These calculated values have been blurred a little, so none is exact

3C-silicon carbide, Al replacing Si neighboring a Si vacancy by approximate hybrid DFT (HSE06) (remark: Al_Si–v_Si(0) can rearrange into a lower defect; Al_Si–v_Si can rearrange into a lower defect; Al_Si(0) may not be converged; v_Si can rearrange into a lower defect) → Eb for Al(Si)⁰ + V(Si)⁰ ⇌ (Al(Si)–V(Si))⁰ (> 0 is attractive) 0.61 eV
monoclinic hafnium oxide (P21/c, monoclinic), N replacing O neighboring Nb replacing Hf by approximate hybrid DFT (HSE06) → (0/-) charge transition level below the CBM 0.81 eV